Output of a DFT surrogate for known or invented materials (not first-principles results).

We ran ML-r²SCAN on CaTaF₇ (P2₁/m) (at 300 K) and found that its monoisotopic lattice thermal conductivity is 1.22 W/m-K. We ran ML-r²SCAN on Cu₂SnO₃ (C2/m) (temperature: 300) and found that its average LTC at room temperature excluding isotope scattering, from r2SCAN Boltzmann transport calculations is 9.4 W/m-K. We ran ML-r2SCAN+rVV10 on Ta₂Fe₄ZnSi (P4/mmm) (temperature: 300) and found that its average LTC at room temperature excluding isotope scattering, from r2SCAN Boltzmann transport calculations is 25.3 W/m-K. When Ba₄Ga₂CuSnSe₄S₄ (C2/c) is calculated with ML-r²SCAN, the average LTC at room temperature excluding isotope scattering, from r2SCAN Boltzmann transport calculations is 0.75 W/m-K.